About these data: all values are estimated by a machine-learned model of the named method and are neither calculated nor measured. Some random noise has been added.

For the defect in diamond-cubic Ge made by adding an interstitial B atom to the Mg2V cluster, we find the surrogate HSE trapping energy (energy released when the neutral cluster binds one more neutral interstitial) to be about 3.07 eV.
For a single B4V defect in diamond-cubic Ge with interstitial Pt attached (remark: all defects neutral), the interstitial-to-cluster binding energy expected from surrogate HSE is 3.6 eV.
Surrogate HSE binding energy (positive if they attract) (between neutral defects) for Se on Si's site next to interstitial Hf in zinc-blende SiGe (F-43m, an ordered alloy): 0.9 eV.
Applied to Ni on Si's site next to Ti on Si's site in diamond cubic Si (Fd-3m), surrogate HSE gives the pairing energy (neutral defects, positive means attraction) as about 1.10 eV.
Turning to interstitial zinc adjacent to substitutional antimony (Zn(i)–Sb(Si)) in diamond cubic elemental silicon, the surrogate HSE binding energy (> 0 is attractive) for neutral defects amounts to 0.4 eV.
